ML-r2SCAN+rVV10 with HSE06 band edges predicts that selenium substituting for sulfur (Se_S) in Sb2AsS2 (space group C2/m, no. 12) (in the growth that favours it most) (remark: further charges may be stable) has a formation energy in the +1 charge state with the Fermi level at the valence band maximum of 0.50 eV. ML-r2SCAN with HSE06 band edges gives Gd on Zn's site in ZnBe2Se3 (space group Cc) (in the growth that favours it most) (remark: further charges may be stable) a formation energy in the +1 charge state with the Fermi level at the valence band maximum of 0.47 eV. ML-r2SCAN with HSE06 band edges predicts that interstitial Cu in Cu3VO4 (space group P-43m) (in the growth that favours it most) (remark: further charges may be stable) has a formation energy in the +1 charge state with the Fermi level at the valence band maximum of 0.60 eV. ML-r2SCAN with HSE06 band edges predicts that a neodymium-on-molybdenum antisite (Nd_Mo) in Mo2Nd2O9 (space group P-1, no. 2) (in the growth that favours it most) (remark: further charges may be stable) has a formation energy in the +1 charge state with the Fermi level at the valence band maximum of 3.56 eV. ML-r2SCAN with HSE06 band edges predicts that manganese substituting for scandium (Mn_Sc) in scandium(III) selenide (Sc2Se3) (space group Fddd, no. 70) (in the growth that favours it most) (remark: further charges may be stable) has a formation energy in the +1 charge state with the Fermi level at the valence band maximum of 0.06 eV. ML-r2SCAN with HSE06 band edges gives S on Cl's site in AgYSCl2 (space group Cmcm) (in the growth that favours it most) (remark: further charges may be stable) a formation energy in the +1 charge state with the Fermi level at the valence band maximum of 0.85 eV. ML-r2SCAN with HSE06 band edges gives a barium-on-niobium antisite (Ba_Nb) in NbAcBa2O6 (space group R-3, no. 148) (in the growth that favours it most) (remark: further charges may be stable) a formation energy in the +1 charge state with the Fermi level at the valence band maximum of 3.55 eV. ML-r2SCAN with HSE06 band edges gives F vacancy in Cs2LiAl3F12 (space group R-3m) (in the growth that favours it most) (remark: further charges may be stable) a formation energy in the +1 charge state with the Fermi level at the valence band maximum of -5.58 eV. ML-r2SCAN with HSE06 band edges predicts that chlorine substituting for oxygen (Cl_O) in lithium orthoantimonate (Li3SbO4) (space group P2/c, no. 13) (in the growth that favours it most) (remark: further charges may be stable) has a formation energy in the +1 charge state with the Fermi level at the valence band maximum of -1.11 eV. ML-r2SCAN with HSE06 band edges predicts that fluorine substituting for sulfur (F_S) in Mn3ZnS4 (space group P-43m, no. 215) (in the growth that favours it most) (remark: further charges may be stable) has a formation energy in the +1 charge state with the Fermi level at the valence band maximum of -0.39 eV. ML-r2SCAN with HSE06 band edges predicts that manganese substituting for copper (Mn_Cu) in VCuO3 (space group R-3, no. 148) (in the growth that favours it most) (remark: further charges may be stable) has a formation energy in the +1 charge state with the Fermi level at the valence band maximum of -0.61 eV. ML-r2SCAN+rVV10 with HSE06 band edges gives rhenium substituting for molybdenum (Re_Mo) in molybdenum sulfide selenide (MoSeS) (space group P63mc, no. 186) (in the growth that favours it most) (remark: further charges may be stable) a formation energy in the +1 charge state with the Fermi level at the valence band maximum of 0.03 eV. ML-r2SCAN with HSE06 band edges predicts that Cl on O's site in BaZn2(PO4)2 (space group P21/c) (in the growth that favours it most) (remark: further charges may be stable) has a formation energy in the +1 charge state with the Fermi level at the valence band maximum of -1.64 eV. ML-r2SCAN with HSE06 band edges gives N on O's site in ZnInGaO4 (space group R3m) (in the growth that favours it most) (remark: further charges may be stable) a formation energy in the +1 charge state with the Fermi level at the valence band maximum of 1.71 eV. ML-r2SCAN+rVV10 with HSE06 band edges predicts that tungsten substituting for aluminum (W_Al) in aluminum thiophosphate (AlPS4) (space group P-42c, no. 112) (in the growth that favours it most) (remark: further charges may be stable) has a formation energy in the +1 charge state with the Fermi level at the valence band maximum of 1.10 eV. ML-r2SCAN with HSE06 band edges predicts that bromine substituting for sulfur (Br_S) in iridium(IV) sulfide (IrS2) (space group Pnma, no. 62) (in the growth that favours it most) (remark: further charges may be stable) has a formation energy in the +1 charge state with the Fermi level at the valence band maximum of 0.72 eV. ML-r2SCAN+rVV10 with HSE06 band edges predicts that Pb vacancy in PbS2 (space group P-3m1) (in the growth that favours it most) (remark: further charges may be stable) has a formation energy in the +1 charge state with the Fermi level at the valence band maximum of 1.13 eV. ML-r2SCAN+rVV10 with HSE06 band edges gives interstitial H in Ba2GaSiP (space group P21/m) (in the growth that favours it most) (remark: further charges may be stable) a formation energy in the +1 charge state with the Fermi level at the valence band maximum of 0.39 eV. ML-r2SCAN+rVV10 with HSE06 band edges gives a vacant magnesium site (Va_Mg) in magnesium selenide (MgSe) (space group Pa-3, no. 205) (in the growth that favours it most) (remark: further charges may be stable) a formation energy in the +1 charge state with the Fermi level at the valence band maximum of 1.87 eV. ML-r2SCAN+rVV10 with HSE06 band edges predicts that bromine substituting for tellurium (Br_Te) in ordered Cd0.75Zn0.25Te (space group I-42m, no. 121) (in the growth that favours it most) (remark: further charges may be stable) has a formation energy in the +1 charge state with the Fermi level at the valence band maximum of -0.47 eV. ML-r2SCAN with HSE06 band edges gives lithium substituting for tin (Li_Sn) in Sn2Ba3 (space group P43212, no. 96) (in the growth that favours it most) (remark: further charges may be stable) a formation energy in the +1 charge state with the Fermi level at the valence band maximum of 0.94 eV. ML-r2SCAN with HSE06 band edges predicts that Co on Ti's site in Pd3TiO8 (space group P-1) (in the growth that favours it most) (remark: further charges may be stable) has a formation energy in the +1 charge state with the Fermi level at the valence band maximum of 0.51 eV. ML-r2SCAN with HSE06 band edges predicts that magnesium substituting for copper (Mg_Cu) in copper gallium disulfide (CuGaS2) (space group I-42d, no. 122) (in the growth that favours it most) (remark: further charges may be stable) has a formation energy in the +1 charge state with the Fermi level at the valence band maximum of -0.52 eV. ML-r2SCAN with HSE06 band edges gives O on P's site in GaP2 (space group P4/nnc) (in the growth that favours it most) (remark: further charges may be stable) a formation energy in the +1 charge state with the Fermi level at the valence band maximum of 1.47 eV. ML-r2SCAN with HSE06 band edges gives lithium substituting for zinc (Li_Zn) in Bi6ZnO15P2 (space group C2, no. 5) (in the growth that favours it most) (remark: further charges may be stable) a formation energy in the +1 charge state with the Fermi level at the valence band maximum of 0.80 eV. ML-r2SCAN+rVV10 with HSE06 band edges predicts that Co on Mg's site in MgCd3S4 (space group P-43m) (in the growth that favours it most) (remark: further charges may be stable) has a formation energy in the +1 charge state with the Fermi level at the valence band maximum of -0.35 eV. ML-r2SCAN with HSE06 band edges predicts that an aluminum-on-molybdenum antisite (Al_Mo) in orthorhombic aluminum molybdate (in the growth that favours it most) (remark: further charges may be stable) has a formation energy in the +1 charge state with the Fermi level at the valence band maximum of 3.64 eV. ML-r2SCAN with HSE06 band edges gives magnesium substituting for copper (Mg_Cu) in Cu3POSe3 (space group Cm, no. 8) (in the growth that favours it most) (remark: further charges may be stable) a formation energy in the +1 charge state with the Fermi level at the valence band maximum of 1.85 eV. ML-r2SCAN+rVV10 with HSE06 band edges gives neodymium substituting for mercury (Nd_Hg) in BeHg2MgTe4 (space group I-42m, no. 121) (in the growth that favours it most) (remark: further charges may be stable) a formation energy in the +1 charge state with the Fermi level at the valence band maximum of 0.80 eV. ML-r2SCAN with HSE06 band edges predicts that tantalum substituting for polonium (Ta_Po) in LuNaPo2 (space group R-3m, no. 166) (in the growth that favours it most) (remark: further charges may be stable) has a formation energy in the +1 charge state with the Fermi level at the valence band maximum of 2.65 eV. ML-r2SCAN with HSE06 band edges gives Cr on Y's site in Y2O2S (space group P-3m1) (in the growth that favours it most) (remark: further charges may be stable) a formation energy in the +1 charge state with the Fermi level at the valence band maximum of 0.72 eV. ML-r2SCAN with HSE06 band edges predicts that holmium substituting for cadmium (Ho_Cd) in Cd5Na10Ge5Te8S12 (space group Iba2, no. 45) (in the growth that favours it most) (remark: further charges may be stable) has a formation energy in the +1 charge state with the Fermi level at the valence band maximum of 0.20 eV.